Estimated by a model fitted to DFT

| Compound | Symmetry | Case | Theory | Remark | Result |
|---|---|---|---|---|---|
| orthorhombic nickel monosilicide | Pnma, no. 62 | migration of the Zn_Si–Va_Si pair | ML-estimated DFT-r2SCAN | - | migration barrier 1.72 eV |
| monoclinic gallium sesquioxide | - | molybdenum–aluminum complex (Mo_Ga–Al_Ga) | ML-predicted DFT-HSE06 | shallow levels aren't counted | (1+/0) donor level above the valence band 3.13 eV |
| diamond cubic Si | Fd-3m | interstitial C next to interstitial Si | ML-predicted DFT-HSE06 | - | association energy (neutral defects, isolated defects minus complex) 3.27 eV |
| monoclinic hafnium(IV) oxide | P21/c, no. 14 | manganese diffusing interstitially, net charge 0 | surrogate DFT-r2SCAN | - | migration barrier 2.61 eV |
| 4H-carborundum | - | antimony–boron complex (Sb_C–B_C) | surrogate DFT-HSE06 | - | association energy (neutral defects, isolated defects minus complex) 3.17 eV |
| monoclinic ordered Hf0.5Zr0.5O2 | Pc, no. 7 | scandium–cadmium complex (Sc_Hf–Cd_Hf), atomically ordered alloy | estimated DFT-HSE06 | - | association energy ((Cd_Hf-Sc_Hf)^{1-} from Cd_Hf^{0} + Sc_Hf^{1-}, isolated defects minus complex) 0.47 eV |
| AlN (aluminium nitride) | - | tin–rhenium complex (Sn_Al–Re_Al) | estimated DFT-HSE06 | - | association energy ((Re_Al-Sn_Al)^{1+} from Re_Al^{0} + Sn_Al^{1+}, isolated defects minus complex) 0.14 eV |
| α-quartz silicon(IV) oxide | - | nitrogen–carbon complex (N_i–C_O) | estimated DFT-HSE06 | - | association energy (neutral defects, isolated defects minus complex) 3.53 eV |
| AlAs (aluminium arsenide) | - | ruthenium diffusing interstitially, net charge 0 | estimated DFT-HSE06 | - | migration barrier 1.11 eV |
| theta-aluminum(III) oxide | - | carbon–carbon complex (C_i–C_i) | ML-DFT-HSE06 | - | association energy ((C_i-C_i)^{2-} from C_i^{1-} + C_i^{1-}, isolated defects minus complex) 1.95 eV |
| monoclinic zirconium(IV) oxide | - | copper–cobalt complex (Cu_i–Co_i) | ML-estimated DFT-HSE06 | shallow levels aren't counted | (1+/0) donor level below the conduction band 0.73 eV |
| diamond (carbon) | - | nickel–chromium complex (Ni_i–Cr_i) | ML-predicted DFT-HSE06 | shallow levels aren't counted | (2+/1+) double donor level above the valence band 1.24 eV |
| Ge (germanium) | - | migration of the Co_Ge–Va_Ge pair, singly positive | ML-DFT-r2SCAN | - | migration barrier 0.96 eV |
| ZnTe (zinc telluride) | - | potassium–oxygen complex (K_i–O_Te) | ML-predicted DFT-HSE06 | - | association energy ((O_Te-K_i)^{1+} from O_Te^{0} + K_i^{1+}, isolated defects minus complex) 0.24 eV |
| CdTe (cadmium(II) telluride) | - | chromium diffusing interstitially, singly positive | ML-predicted DFT-r2SCAN | - | migration barrier 0.46 eV |
| GaP (gallium monophosphide) | - | niobium diffusing interstitially, singly positive | ML-DFT-r2SCAN | - | migration barrier 1.3 eV |
| beta-trisilicon tetranitride | - | manganese–titanium complex (Mn_i–Ti_Si) | surrogate DFT-HSE06 | - | association energy ((Ti_Si-Mn_i)^{2-} from Ti_Si^{1-} + Mn_i^{1-}, isolated defects minus complex) 0.61 eV |
| ceria (ceric oxide) | Fm-3m, no. 225 | tin–nitrogen complex (Sn_Ce–N_O) | surrogate DFT-HSE06 | shallow levels aren't counted | (4+/3+) transition level above the valence band 1.38 eV |
| GaSb (gallium(III) antimonide) | - | germanium diffusing interstitially, net charge 0 | ML-DFT-HSE06 | - | migration barrier 0.67 eV |
| wurtzite GaN | P63mc | P on N's site next to Y on Ga's site | estimated DFT-HSE06 | shallow levels aren't counted | (5+/4+) transition level above the valence band 0.04 eV |
| cuprite red copper oxide | Pn-3m, no. 224 | tantalum diffusing interstitially, net charge +5 | ML-estimated DFT-r2SCAN | - | migration barrier 1.42 eV |
| h-boron nitride | - | lithium–carbon complex (Li_i–C_N) | ML-estimated DFT-HSE06 | - | association energy (Fermi energy at mid-gap, isolated defects minus complex) 1.8 eV |
| ZnO (zinc monoxide) | - | selenium–lithium complex (Se_O–Li_Zn) | surrogate DFT-HSE06 | shallow levels aren't counted | (3+/1+) transition level above the valence band 0.45 eV |
| monoclinic InGaZnO4 (indium gallium zinc oxide) | P2/m, no. 10 | yttrium–germanium complex (Y_Zn–Ge_Zn), atomically ordered alloy | ML-DFT-HSE06 | shallow levels aren't counted | (3+/1+) transition level above the valence band 2.94 eV |